Estimates for ideal, clean interfaces

trigonal Li2CeN2(0001)/hexagonal MoTe2(0001) stack | surrogate r2SCAN+rVV10 | work of separation: 0.47 J/m²